Estimates from a network trained on simulations for possibly hypothetical materials.

At the ML-r2SCAN+rVV10 with HSE06 band edges level, single-layer α-In2Se3 (octahedral In down) on a Nb (100) electrode (remark: this method failed a lab check) shows an electron barrier of 0.08 eV.

According to ML-r2SCAN+rVV10 with HSE06 band edges, single-layer HfS2 on a NiTe2 electrode (remark: this method failed a lab check) has an electron barrier of 0.28 eV.

According to ML-r2SCAN+rVV10 with HSE06 band edges, single-layer HfS2 on a TiSe2 electrode (remark: this method failed a lab check) has an electron barrier of 0.58 eV.

According to ML-r2SCAN+rVV10 with HSE06 band edges, single-layer arsenene on a Cu (111) electrode (remark: this method failed a lab check) has an electron barrier of 0.65 eV.

At the ML-r2SCAN+rVV10 with HSE06 band edges level, single-layer GaSe on a NbC (100) electrode (remark: this method failed a lab check) shows an electron barrier of 0.38 eV.

According to ML-r2SCAN+rVV10 with HSE06 band edges, single-layer MoS2 on a TiS2 electrode (remark: this method failed a lab check) has an electron barrier of 1.61 eV.

At the ML-r2SCAN+rVV10 with HSE06 band edges level, monolayer Bi2Te3 on Au(110) (remark: this method failed a lab check) shows an electron barrier of -0.67 eV.

According to ML-r2SCAN+rVV10 with HSE06 band edges, single-layer MoSi2N4 on a Pt (111) electrode (remark: this method failed a lab check) has an electron barrier of 1.39 eV.

According to ML-r2SCAN+rVV10 with HSE06 band edges, single-layer PtS2 on a Pd (110) electrode (remark: this method failed a lab check) has an electron barrier of 1.22 eV.

According to ML-r2SCAN+rVV10 with HSE06 band edges, single-layer SnS2 on a Zn (10-10) electrode (remark: this method failed a lab check) has an electron barrier of 0.18 eV.

According to ML-r2SCAN+rVV10 with HSE06 band edges, monolayer PtS2 on Co(10-10) (remark: this method failed a lab check) has an electron barrier of 1.31 eV.

At the ML-r2SCAN+rVV10 with HSE06 band edges level, single-layer HfS2 on a RuAl (110) electrode (remark: this method failed a lab check) shows an electron barrier of 0.46 eV.